# ML estimates for real and hypothetical materials (not calculations)

When Br$_{3}$IrSe$_{6}$ (Cmmm) is calculated with ML-r2SCAN+rVV10, the isotopically pure average lattice thermal conductivity at 300 K (r2SCAN, BTE) is 1.3 W/m-K.
When a (01$\bar{1}$2) slab of Bi$_{3}$Cs$_{7}$F$_{18}$Se$_{2}$ (R$\bar{3}$m) is calculated with ML-r2SCAN meta-GGA, the VBM depth below vacuum is 4.9 eV.
We ran ML-r2SCAN meta-GGA on AuIn$_{2}$Sr$_{8}$ (C2/m) and found that its estimated energy gap is 0.0 eV.
When O vacancy (V$_{\mathrm{O}}$) diffusion in O$_{8}$Zn$_{2}$Zr$_{3}$ (P4$_{3}$32) (ion charge: -2, path: the easiest) is calculated with ML-r2SCAN on a learned potential's paths, the diffusion energy barrier is 0.9 eV.
When As2Ru9C3 (R-3m) is calculated with ML-r2SCAN meta-GGA, the formation energy from the elements is 0.1 eV atom⁻¹.
When Ca$_{2}$MgP$_{2}$ (P$\bar{3}$m1) is calculated with ML-HSE06 hybrid DFT, the ε$_{∞}$ is 6.9.
We ran ML-HSE06 hybrid DFT on amorphous As23Si18S59 (remark: a learned potential made the glass) and found that its estimated E$_{gap}$ (excl. tail states) is 3.1 eV.
We ran ML-r2SCAN meta-GGA on MgO$_{6}$PtTa (P4$_{2}$nm) and found that its formation energy from the elements is -2.1 eV atom⁻¹.